Estimates from a network trained on simulations:

1. La4Te2I3(01-14) surface [P-3m1, trigonal]: ML-r2SCAN+D4 work function 3.0 eV
2. BaHg2Bi [Pnma], (001) surface: ML-BEEF-vdW, on RPBE's structures adsorption energy of S by BEEF-vdW -0.9 eV
3. YCuSnSe2S [P-1, triclinic], Sb_Sn center: ML-r2SCAN+rVV10 with HSE06 band edges (remark: further charges may be stable) transition level above valence band (+1/0) 1.2 eV
4. KNbO3/LaInO3 on BiGa0.75In0.25O3(001): an ML model of a dielectric-dependent hybrid + SOC (remark: this method failed a lab check) hole barrier from the first layer into the second -0.2 eV
5. Bi3PO7 [Amm2], (010) surface, from the bulk band edges: ML-r2SCAN ionization potential 5.8 eV
6. Tl2Zn3S4 [Ibam, orthorhombic]: ML-r2SCAN electron effective mass 0.4 m_e
7. hexagonal NbN(10-12)/AlGaAs2(100) [zincblende (110)] interface: ML-r2SCAN+rVV10 with HSE06 band edges (remark: this method failed a lab check) electron barrier 1.0 eV
8. VGaAg2O3F3 [P1, triclinic], Ti_V center: ML-HSE06 (remark: further charges may be stable) transition level above valence band (0/-1) 1.1 eV
9. TlGe2Mo3P3O18 [Cm, monoclinic]: ML-r2SCAN+U and HSE06 static dielectric constant 11
10. ordered Ga0.5In0.5P [P-4m2, tetragonal], In_Ga + Ga_In antisite pair, charge: 0: ML-r2SCAN energy to exchange two nearby atoms -0.1 eV
11. SrAgZn3 [Cmcm], neutral Zn vacancy, Zn-rich: ML-r2SCAN formation energy 0.7 eV
12. NaW3Ga6 [P4/mmm], (001) surface: ML-r2SCAN+rVV10 surface energy 0.4 J/m2
13. CdTe(001) with a ScAg overlayer: ML-r2SCAN interface energy -0.5 J/m²
14. 2L-SnSe2S6: ML-r2SCAN+rVV10 (remark: this method failed a lab check) work of separation 0.26 J/m²
15. diamond(001) with a ScPd2Ga overlayer: ML-r2SCAN interface energy 4.0 J/m²
16. AgBe2BTe4 [I-42m], (001) surface: ML-r2SCAN surface energy 0.5 J/m2